Approximate values from a learned model for real and hypothetical materials (not first-principles results)

Within ML-HSE06, glassy As$_{13}$Se$_{81}$Si$_{6}$ (remark: a learned potential made the glass) is found to have an estimated band gap E$_{g}$ excluding band-tail states of 2.26 eV.